Surrogate-model predictions for materials that may not exist (not simulated directly).

| Crystal | Symmetry | Case | Method | Remark | Result |
|---|---|---|---|---|---|
| Ga$_{2}$In$_{2}$B$_{2}$O$_{5}$ | R$\bar{3}$m, rhombohedral | - | ML-r²SCAN | - | estimated VBM–CBM gap 0.00 eV |
| amorphous In$_{21.1}$Sn$_{8.3}$B$_{4.5}$Zr$_{3.8}$O$_{62.4}$ | - | - | ML-r2SCAN+rVV10 | a learned potential made the glass | formation energy -2.06 eV per atom |
| interface of Ca$_{0.5}$Pb$_{0.5}$ZrO$_{3}$ with Ba$_{0.5}$Ca$_{0.5}$Zr$_{0.75}$Ge$_{0.25}$O$_{3}$, coherently strained to (001)-oriented Ba$_{0.5}$Sr$_{0.5}$Zr$_{0.75}$Hf$_{0.25}$O$_{3}$ | - | - | an ML model of a dielectric-dependent hybrid+SOC | this method failed a lab check | VBM of Ca$_{0.5}$Pb$_{0.5}$ZrO$_{3}$ relative to Ba$_{0.5}$Ca$_{0.5}$Zr$_{0.75}$Ge$_{0.25}$O$_{3}$ 1.28 eV |
| SiO$_{2}$ covered by Ga$_{3}$Ta | - | - | ML-r²SCAN | a learned potential made the glass; this method failed a lab check | EWF 4.34 eV |
| interface of AlAsSb (Sb content 25%) with AlAsP (P content 43.75%), coherently strained to (001)-oriented Hg$_{0.6875}$Zn$_{0.3125}$Se | - | - | ML-HSE06+SOC | this method failed a lab check | VBM of AlAs$_{0.75}$Sb$_{0.25}$ relative to AlAs$_{0.5625}$P$_{0.4375}$ 0.29 eV |
| NbSc$_{3}$O$_{8}$ | P2, monoclinic | - | ML-HSE06 | - | estimated VBM–CBM gap 4.05 eV |
| interface of β-(Al$_{0.375}$Ga$_{0.625}$)$_{2}$O$_{3}$ with β-(In$_{0.25}$Ga$_{0.75}$)$_{2}$O$_{3}$, coherently strained to (010)-oriented β-Al$_{0.75}$In$_{0.5}$Ga$_{0.75}$O$_{3}$ | - | - | an ML model of a dielectric-dependent hybrid+SOC | this method failed a lab check | CBM of β-In$_{0.5}$Ga$_{1.5}$O$_{3}$ relative to β-Al$_{0.75}$Ga$_{1.25}$O$_{3}$ -1.12 eV |
| amorphous Si$_{26.9}$Sr$_{15.1}$O$_{35.9}$N$_{22}$ | - | - | ML-r²SCAN | a learned potential made the glass | formation energy -2.35 eV per atom |
| Tl$_{2}$O$_{2}$Te | I4/mmm, tetragonal | Tl and Te on each other's sites, charge: 0 | ML-r²SCAN | - | E$_{f}$ (close antisite pair) 1.76 eV |
| AlGa$_{8}$Pt$_{6}$(0001) | R$\bar{3}$, rhombohedral | - | ML-r²SCAN | - | surface energy per unit area 1.15 J/m^2 |
| Al0.6875Ga0.3125As0.5P0.5/AlP on AlAs(110) | - | - | ML-HSE06+SOC | this method failed a lab check | CBM of AlP relative to Al$_{0.6875}$Ga$_{0.3125}$As$_{0.5}$P$_{0.5}$ -0.33 eV |
| BiLiTe$_{2}$ | Fdd2, orthorhombic | - | ML-r2SCAN+rVV10 | - | formation energy per atom -0.57 eV per atom |